Estimates for ideal, clean interfaces

{"compound": "orthorhombic LaCrO₃ (001) with a hexagonal Ta₂GaC (0001) overlayer", "method": "estimated r2SCAN+rVV10", "remark": "this method failed a lab check: work of separation", "W_sep [J m⁻²]": 3.17}